| Compound | Symmetry | Case | Method | Remark | Result |
|---|---|---|---|---|---|
| Ac2O3 | P2 | - | ML-DFT-r2SCAN | - | r2SCAN high-frequency relative permittivity 4.03 |
| a-Sn0.54Hf0.36Ge0.1Ox | - | - | ML-r2SCAN+rVV10 | a learned potential made the glass | energy of formation ΔEf -2.42 eV per atom |
| amorphous Ni0.83Al0.17 alloy | - | - | ML-DFT-r2SCAN | a learned potential made the glass; the modulus is about 15% above a fully relaxed glass's | modulus of elasticity in tension 126 GPa |
| Chevrel-phase Mo6NiTe8 | P-1 | (310)-oriented surface | ML-r2SCAN+rVV10 | - | specific surface energy 0.44 J/m2 |
| Tm4Se3S3 | I213 | - | ML-DFT-r2SCAN | - | mh* 0.90 mₑ |
| RaSr4V2O9 | I4mm | - | ML-DFT-r2SCAN | - | estimated energy band gap 0.35 eV |
| amorphous boron calcium silicon oxynitride (Ca/(B+Ca+Si) = 0.21, Si/(B+Ca+Si) = 0.17, N/(N+O) = 0.5) | - | - | ML-r2SCAN+rVV10 | a learned potential made the glass | gravimetric density 2.42 g/cm3 |
| Ga2S5 | I4/m | (110)-oriented surface | ML-DFT-r2SCAN | - | specific surface energy 0.16 J/m2 |
| Y3GaSn3Bi2Rh6 | P42/mmc | - | ML-DFT-r2SCAN | - | intraband plasma frequency 3.20 eV |
| B6Ga4O25Tm4Zr2 | R3 | at 300 K | ML-DFT-r2SCAN | - | κL (isotopically pure) 3.7 W/(m K) |
| amorphous Sb77Al17Ti6 oxynitride with 6% N | - | - | ML-DFT-r2SCAN | a learned potential made the glass | per-atom formation energy -1.90 eV per atom |
| MoN4Zn3 | Pmn21 | neutral missing nitrogen atom, N-rich | ML-DFT-r2SCAN | - | defect formation enthalpy ΔHf 2.85 eV |
| Sr7Hf(BO3)6 | R-3 | Sc on Hf's site | ML-DFT-HSE06 | further charges may be stable | acceptor ionization energy (-/0) 0.79 eV |
| KNbO3 | Pm-3m | neutral O vacancy, O-rich | ML-DFT-r2SCAN | - | defect formation enthalpy ΔHf 4.86 eV |
| Na0.5K0.5NbO3/Ca0.5Pb0.5Sn0.5Ti0.5O3 heterostructure, pseudomorphic on YGa0.75Lu0.25O3(001) | - | - | an ML model of a dielectric-dependent hybrid + spin-orbit coupling | this method failed a lab check | valence band discontinuity ΔEv (positive if higher in K0.5Na0.5NbO3) -1.19 eV |
| ScCo contact to GaN (000-1) | - | - | ML-r2SCAN with HSE06 band edges | this method failed a lab check | Schottky barrier height for electrons 0.32 eV |
| primitive tetragonal B4HoRh4 | - | - | ML-DFT-r2SCAN | 4f levels left out | estimated energy band gap 0.00 eV |
| Ba5P3Pt2BrO16 | P212121 | - | ML-DFT-r2SCAN | - | estimated energy band gap 2.41 eV |
| AgBiCuO4 | Imma | one copper and one bismuth atom with their lattice sites swapped, charge: 0 | ML-DFT-r2SCAN | - | energy cost of swapping two nearby atoms 1.20 eV |
| Gd2O4Sr | C2/m | (001)-oriented surface, from the bulk band edges | ML-DFT-r2SCAN | - | VBM depth below vacuum 5.39 eV |
| LaIr5 contact to 4H-SiC (000-1) | - | - | ML-r2SCAN with HSE06 band edges | this method failed a lab check | Schottky barrier height for electrons 1.03 eV |
| PbTiO3/Pb0.5Sr0.5HfO3 heterostructure, pseudomorphic on PbTiO3(001) | - | - | an ML model of a dielectric-dependent hybrid + spin-orbit coupling | this method failed a lab check | conduction band discontinuity ΔEc (positive if higher in Sr0.5Pb0.5HfO3) 1.43 eV |
| MoGe2 (001) contact to Lu2WO6 (001) | - | - | ML-r2SCAN+rVV10 with HSE06 band edges | this method failed a lab check | Schottky barrier height for electrons 0.86 eV |
| Si | I41/amd | dilute Ti solute | ML-DFT-r2SCAN | - | heat of solution ΔH_sol from the pure element 0.03 eV |
| monolayer BiOCl on PtTe | - | - | ML-r2SCAN+rVV10 with HSE06 band edges | this method failed a lab check | Schottky barrier height for electrons 0.15 eV |
| Pd2Cu8IrAu13 | Cmmm | (112) surface | ML-DFT-r2SCAN | - | specific surface energy 1.25 J/m2 |
| Ba4Hf3MgO11 | Pmmm | (011)-oriented surface | ML-DFT-r2SCAN | - | VBM depth below vacuum 4.65 eV |
| a-Zn0.42Ge0.33W0.16Al0.09O1.7 | - | - | ML-r2SCAN with HSE06's shift | a learned potential made the glass; this method failed a lab check | estimated optical band gap Eg from the Tauc plot 4.18 eV |
| GaIn3Ni20Pd6Ti2 | Fm-3m | - | ML-DFT-r2SCAN | - | formation energy -0.21 eV per atom |
| amorphous SiO2/HfO2 with an oxide layer of 75% Pb and 25% Zr | - | - | ML-DFT-r2SCAN | a learned potential made the glass; this method failed a lab check; the HfO2 is largely crystalline | ΔVt -0.726 V |
| fcc Pd | - | dilute-limit Co incorporation | ML-DFT-r2SCAN | - | heat of solution ΔH_sol from the pure element -0.13 eV |
| BiCrF6 | R-3 | (0001)-oriented surface, from the bulk band edges | ML-DFT-HSE06 | - | VBM depth below vacuum 8.27 eV |